Cu3AgP8 [P21/c] by ML-r2SCAN meta-GGA -> F_vib including zero-point energy at 200 K 28 meV atom⁻¹